# Properties predicted by machine learning for real and hypothetical materials

Q: What does ML-r2SCAN give for a-B-Ni-Co (42 at.% Ni and 15 at.% Co, balance B) (remark: a learned potential made the glass)?
A: The mean bond distance is 2.269 Å.

Task: estimate the ML-r²SCAN+rVV10 result for amorphous Si54C23H14N9 at 2.753 g/cm³ (remark: a learned potential made the glass).
Answer: mean bond distance 1.990 Å

Q: What does ML-r²SCAN+rVV10 give for a-Ga-Hf-O (cation ratio Ga:Hf = 84:16) (remark: a learned potential made the glass)?
A: The mean bond distance is 1.936 Å.

Task: estimate the ML-r²SCAN+rVV10 result for a-Mg-Te-Se-Sb (30 at.% Te, 21 at.% Se and 17 at.% Sb, balance Mg) (remark: a learned potential made the glass).
Answer: mean bond distance 2.638 Å

Task: estimate the ML-r²SCAN+rVV10 result for amorphous Al84Sr16 oxide (remark: a learned potential made the glass).
Answer: mean bond distance 1.985 Å

Task: estimate the ML-r²SCAN+rVV10 result for a-Si27.6Mg13O42.2N17.2 (remark: a learned potential made the glass).
Answer: mean bond distance 1.811 Å

Q: What does ML-r²SCAN+rVV10 give for a-Nb16.6W13O50N20.4 (remark: a learned potential made the glass)?
A: The mean bond distance is 1.976 Å.

Task: estimate the ML-r²SCAN+rVV10 result for a-Te-Ga-As-Sb (35 at.% Ga, 8 at.% As and 8 at.% Sb, balance Te) (remark: a learned potential made the glass).
Answer: mean bond distance 2.667 Å

Q: What does ML-r²SCAN+rVV10 give for a-(In0.72Al0.18Ga0.1)2O3 (remark: a learned potential made the glass)?
A: The mean bond distance is 2.081 Å.

Task: estimate the ML-r²SCAN+rVV10 result for amorphous silicon tellurium barium oxide (Si0.5Te0.35Ba0.15O1.85) (remark: a learned potential made the glass).
Answer: mean bond distance 2.033 Å

Task: estimate the ML-r2SCAN result for a-Co-P-B (33 at.% P and 15 at.% B, balance Co) (remark: a learned potential made the glass).
Answer: mean bond distance 2.336 Å

Task: estimate the ML-r²SCAN+rVV10 result for a-B0.754N0.246:H (35 at.% H, 2.272 g/cc) (remark: a learned potential made the glass).
Answer: mean bond distance 1.667 Å